ML-r²SCAN+rVV10 gives Pu2GaCs3S6 (C2/m, #12) an effective mass of a hole (m*h) of 7.6 mₑ.
ML-r²SCAN+rVV10 predicts that C21H14Bi2O2 (P-1, #2) has an effective mass of a hole (m*h) of 5.5 mₑ.
ML-r²SCAN+rVV10 gives OsK2F6 (I4/mmm, #139) an effective mass of a hole (m*h) of 14.1 mₑ.
ML-r²SCAN+U gives Mn5Ta6Mg3P5O40 (P-1, #2) an effective mass of a hole (m*h) of 12.1 mₑ.
ML-DFT (r2SCAN) predicts that BiAg2LaO4 (P-3m1, #164) has an effective mass of a hole (m*h) of 1.89 mₑ.
ML-r²SCAN+U gives ScHfWO6 (P42nm) an effective mass of a hole (m*h) of 8.4 mₑ.
ML-r²SCAN+U predicts that LiCrF4 (Cmmm) has an effective mass of a hole (m*h) of 9.4 mₑ.
ML-DFT (r2SCAN) gives Bi2O(PO4) (C2/c) an effective mass of a hole (m*h) of 1.64 mₑ.